Estimates for ideal, clean interfaces

B20 PdGa (100) on hexagonal Zr3Al3C5 (0001) / ML-predicted r²SCAN+rVV10 / work per unit area to separate the interface into two free surfaces 2.45 J m⁻²
Fm-3m LaTe(100) on F-43m GaN(111)A / ML-predicted r²SCAN+rVV10 (remark: this method failed a lab check: work of separation) / work per unit area to separate the interface into two free surfaces 2.29 J m⁻²
δ-Ni2Si (001) on cubic SrTl (111) / ML-predicted r²SCAN+rVV10 / work per unit area to separate the interface into two free surfaces 2.29 J m⁻²
hexagonal CuAlO2 (10-10) on cubic RuS2 (100) / ML-predicted r²SCAN+rVV10 / work per unit area to separate the interface into two free surfaces 0.53 J m⁻²